Output of a DFT surrogate for known or invented materials

Task: estimate the ML-r²SCAN result for La2Ir5Si (P-6).
Answer: imaginary part of the interband dielectric function at 1 eV 45.9

Q: What does ML-r²SCAN+rVV10 give for Sn5SeS4 (Cmc2_1) (300 K)?
A: The frequency at which the normalised accumulated lattice thermal conductivity reaches 50% is 33.1 cm-1.

Task: estimate the ML-r²SCAN shifted to the HSE06 gap result for PbTa2O6 (Pnma).
Answer: direct contribution to the absorption coefficient at 589 nm 0.0 per μm

Q: What does ML-HSE06+SOC give for the CdS0.625Te0.375/Hg0.4375Mg0.5625Se heterojunction, coherently strained to (001)-oriented GaAs0.3125Sb0.6875?
A: The estimated E_g(Hg0.4375Mg0.5625Se) is 1.57 eV.

Task: estimate the ML-r²SCAN+rVV10 result for RhPO4 (Cm) (300 K).
Answer: median group velocity v_g of the heat carriers 3.85 km s⁻¹

Task: estimate the ML-r²SCAN+rVV10 result for K3NbNi2Bi2TeS8 (P-1) (300 K).
Answer: median MFP of heat-carrying phonons 11.7 nm

Q: What does ML-r²SCAN give for grossite CaAl4O7 (300 K)?
A: The median MFP of heat-carrying phonons is 41 nm.

Q: What does ML-r²SCAN give for La2O3-type U2N3?
A: The cell volume per atom is 13.7 Å³ per atom.

Task: estimate the ML-r²SCAN+SOC result for CuTi2O5 (Cmcm).
Answer: VB spin-splitting coefficient α 0.0000 eV Å

Task: estimate the ML-r²SCAN result for the (100) surface plane of Pd2Cu (Pnma).
Answer: scalar surface stress ½ Tr f (positive if tensile) 1.80 N/m

Task: estimate the ML-r²SCAN+rVV10 shifted to the HSE06 gap result for NaSnO(AsO4) (C2/c).
Answer: optical absorption edge at 10 μm⁻¹ (direct transitions only) 5.60 eV

Q: What does ML-r²SCAN+rVV10 give for amorphous Si-Mg-O-N (cation ratio Si:Mg = 88:12, N/(N+O) = 0.2) (remark: a learned potential made the glass)?
A: The mean cation coordination number is 4.05.

Task: estimate the ML-r²SCAN result for Ag5GaS4 (P2/c).
Answer: phonon contribution to the static permittivity 7.6

Q: What does ML-r²SCAN+rVV10 give for Rb2KBr3 (P-3m1)?
A: The hole DOS mass m_dh is 7.4 m_e.

Task: estimate the ML-r²SCAN result for Cu3FeO3F3 (R3).
Answer: electronic zero-frequency reflectivity R(0) 0.149

Task: estimate the ML-r²SCAN+rVV10 result for BaZnB (P4/nmm).
Answer: imaginary part of the interband dielectric function at 1 eV 20.3